Machine-learning estimates, not calculations

formula & space group & case & theory & result \\
\hline
diamond cubic Si & Fd-3m & interstitial Fe next to interstitial N & estimated HSE06 & binding energy of the complex (neutral defects, > 0 is attractive) 1.46 eV \\
diamond-cubic Ge & Fd-3m & P on Ge's site next to Pd on Ge's site & ML-estimated HSE06 & binding energy of the complex (neutral defects, > 0 is attractive) 0.97 eV \\
gallium monoarsenide (GaAs) & - & Ti-on-Ga substitution adjacent to a Nb-on-Ga substitution & ML-predicted HSE06 & binding energy of the complex (Nb_{Ga}[+] + Ti_{Ga}[+] ⇌ (Nb_{Ga}–Ti_{Ga})[2+], > 0 is attractive) -0.14 eV \\
hexagonal boron nitride & - & B monovacancy adjacent to a Na-on-B substitution & surrogate HSE06 & binding energy of the complex (Na_{B}[2-] + V_{B}[2-] ⇌ (Na_{B}–V_{B})[4-], > 0 is attractive) -0.22 eV \\